Estimated by a model fitted to DFT

{"compound": "BN", "space_group": "F-43m", "system": "Sb on B's site next to Sr on B's site", "method": "ML-predicted HSE06", "binding energy of the complex formed via Sb_B(0) + Sr_B(-1) → Sb_B–Sr_B(-1) [eV]": 0.58}
{"compound": "α-Al2O3", "system": "Li_Al-Ti_Al complex", "method": "ML-estimated HSE06", "binding energy associated with Li_Al(0) + Ti_Al(+1) → Li_Al–Ti_Al(+1) [eV]": 0.5}
{"compound": "fluorite CaF2", "system": "Ag-on-Ca substitution next to an extra N atom between lattice sites", "method": "surrogate HSE06", "binding energy associated with Ag_Ca(0) + N_i(+2) → Ag_Ca–N_i(+2) [eV]": 1.1}
{"compound": "wurtzite GaN", "system": "Hf_Ga-Be_i complex", "method": "ML-HSE06", "energy released by the reaction Hf_Ga(+1) + Be_i(+2) + 2 e⁻ → Hf_Ga–Be_i(+1) [eV]": -0.18}
{"compound": "silicon", "system": "N interstitial directly beside the In_Si substitutional defect", "method": "estimated HSE06", "complex binding energy, In_Si(-1) + N_i(+1) → In_Si–N_i(0) [eV]": 1.09}
{"compound": "4H-SiC", "space_group": "P63mc", "system": "substitutional Au on the C sublattice next to a V_C vacancy", "method": "ML-HSE06", "binding energy (positive if they attract) (Au_C(0) + v_C(+2) → Au_C–v_C(+2)) [eV]": 1.99}
{"compound": "2H-MoS2", "space_group": "P63/mmc", "system": "Na_i defect adjacent to one Mg atom in place of a host Mo atom", "method": "ML-HSE06", "binding energy of the pair in charge state -2 [eV]": 1.34}
{"compound": "alpha-quartz SiO2", "space_group": "P3221", "system": "As on O's site next to N on O's site", "method": "surrogate HSE06", "pair binding energy for a Fermi level at the conduction band's bottom [eV]": -0.59}
{"compound": "m-ZrO2", "system": "substitutional Ag on the Zr sublattice next to a V_O vacancy", "method": "surrogate HSE06", "binding energy for E_F pinned at mid-gap [eV]": 2.32}
{"compound": "diamond", "system": "C_i-F_i complex", "method": "surrogate HSE06", "energy lowering upon pairing, C_i(+1) + F_i(-1) + h⁺ → C_i–F_i(+1) [eV]": 3.06}
{"compound": "monoclinic HfO2", "system": "first-neighbour pair formed by the Ni_i defect and F substituting for O", "method": "ML-predicted HSE06", "binding energy (Fermi level at the conduction band's bottom) [eV]": 0.94}
{"compound": "β-Ga2O3", "space_group": "C2/m", "system": "single Mo atom replacing Ga paired with In substituting for Ga at nearest-neighbour distance", "method": "surrogate HSE06", "binding energy (positive if they attract) (In_Ga(0) + Mo_Ga(+3) → In_Ga–Mo_Ga(+3)) [eV]": -0.08}
{"compound": "tetragonal SrTiO3", "system": "O vacancy beside S at an O site", "method": "surrogate HSE06", "stabilization energy of the pair in S_O(0) + v_O(+2) → S_O–v_O(+2) [eV]": 0.21}
{"compound": "ZrSiO4", "space_group": "I41/amd", "system": "Mg occupying one Zr site as a nearest neighbour of the Mn interstitial", "method": "ML-HSE06", "stabilization energy of the pair in Mg_Zr(-2) + Mn_i(0) → Mg_Zr–Mn_i(-2) [eV]": 0.46}
{"compound": "Cu2O", "space_group": "Pn-3m", "system": "interstitial F with substitutional Mg on the Cu site as its nearest neighbour", "method": "surrogate HSE06", "binding energy associated with Mg_Cu(+1) + F_i(-1) → Mg_Cu–F_i(0) [eV]": 1.14}
{"compound": "bixbyite In2O3", "system": "Mo on In's site next to S on O's site", "method": "ML-estimated HSE06", "binding energy, neutral complex from neutral partners [eV]": 0.27}
{"compound": "cubic Y2O3", "space_group": "Ia-3", "system": "F substituting for O and one Sc atom in place of a host Y atom side by side", "method": "surrogate HSE06", "fixed-charge binding energy for F_O(0) + Sc_Y(0) → F_O–Sc_Y(0) [eV]": 0.22}
{"compound": "HfZrO4", "space_group": "Pc", "system": "nearest-neighbour pair of a single Ti atom replacing Zr and C occupying one O site, an ordered alloy", "method": "ML-HSE06", "fixed-charge binding energy for C_O(-2) + Ti_Zr(0) → C_O–Ti_Zr(-2) [eV]": 0.66}
{"compound": "wurtzite AlN", "space_group": "P63mc", "system": "substitutional Li on the Al sublattice next to a Mn atom occupying an Al site", "method": "estimated HSE06", "binding energy with pair and constituents neutral [eV]": 1.6}
{"compound": "zinc-blende GaAs", "space_group": "F-43m", "system": "single Y atom replacing Ga with Li substituting for Ga as its nearest neighbour", "method": "ML-HSE06", "charge-conserving binding energy for Li_Ga(-1) + Y_Ga(0) → Li_Ga–Y_Ga(-1) [eV]": 0.15}
{"compound": "rhombohedral LaAlO3", "system": "Ag on Al's site next to a vacancy of O", "method": "ML-estimated HSE06", "binding energy (positive if they attract) (Ag_Al(-1) + v_O(+2) → Ag_Al–v_O(+1)) [eV]": 1.19}
{"compound": "zinc-blende SiGe", "system": "In on Ge's site next to interstitial Cr, an ordered alloy", "method": "surrogate HSE06", "binding energy when E_F lies at the valence band's top [eV]": 0.93}
{"compound": "bulk 2H-WSe2", "system": "Mg substituting for W next to a vacancy left by a missing Se atom", "method": "estimated HSE06", "binding energy (positive if they attract) (Fermi level at the conduction band's bottom) [eV]": 0.32}
{"compound": "β-Si3N4", "space_group": "P63/m", "system": "Be_i-K_i pair", "method": "estimated HSE06", "binding energy (positive if they attract) (Fermi level at the valence band's top) [eV]": -0.96}
{"compound": "litharge-type SnO", "system": "As_O-Be_i pair", "method": "surrogate HSE06", "binding energy (positive if they attract) (between neutral defects) [eV]": 1.41}
{"compound": "2H-WS2", "space_group": "P63/mmc", "system": "As on W's site next to a vacancy of W", "method": "ML-HSE06", "energy gain upon As_W(-1) + v_W(-1) → As_W–v_W(-2) [eV]": -0.1}
{"compound": "MgO", "space_group": "Fm-3m", "system": "nearest-neighbor pair of Sc replacing a Mg atom and C in place of one O atom", "method": "ML-predicted HSE06", "energy gain upon C_O(0) + Sc_Mg(+1) → C_O–Sc_Mg(+1) [eV]": 0.16}
{"compound": "hexagonal La2O3", "system": "Zr occupying one La site adjacent to one Zn atom in place of a host La atom", "method": "ML-predicted HSE06", "energy lowering upon pairing, Zn_La(-1) + Zr_La(-1) → Zn_La–Zr_La(-2) [eV]": 0.52}